| formula | symmetry | case | method | remark | result |
|---|---|---|---|---|---|
| amorphous Hf59Zr31Bi10 oxide | - | - | ML-r2SCAN+rVV10 | a learned potential made the glass | formation energy -3.51 eV/atom |
| interface of CdS0.375Se0.5625Te0.0625 with Al0.625Ga0.375As0.375Sb0.625 on a (110) GaAs0.1875Sb0.8125 substrate | - | - | ML-HSE06 + SOC | this method failed a lab check | band offset CBM(Al0.625Ga0.375As0.375Sb0.625) − CBM(CdS0.375Se0.5625Te0.0625) 1.06 eV |
| Ba4Y2Fe2O11 | Pmc21 | neutral Fe vacancy, Fe-rich | ML-r2SCAN | - | formation energy 6.59 eV |
| interface of InAs0.4375P0.5625 with Al0.1875Ga0.8125As0.5Sb0.5 on a (110) In0.125Ga0.875As substrate | - | - | ML-HSE06 + SOC | this method failed a lab check | band offset VBM(InAs0.4375P0.5625) − VBM(Al0.1875Ga0.8125As0.5Sb0.5) -0.46 eV |
| tetragonal hafnium titanium oxide HfTiO2 | P4/mmm | oxygen diffusion via vacancies, path: the easiest | ML-r2SCAN on a learned potential's paths | - | migration energy barrier 1.98 eV |
| Bi2O3 (010) (P21/c)/Cd2HfO4 (110) (I4/mmm) | - | - | ML-r2SCAN+rVV10 | this method failed a lab check | work per unit area to separate the interface into two free surfaces 0.94 J/m2 |
| trigonal Cs3KBaTcF10 | P-31c | (0001) slab | ML-r2SCAN | - | surface energy σ 0.25 J/m2 |
| amorphous Sn–As–Se (14 at.% Sn, 30 at.% As and 56 at.% Se) | - | - | ML-r2SCAN+rVV10 | a learned potential made the glass | E-modulus 18.1 GPa |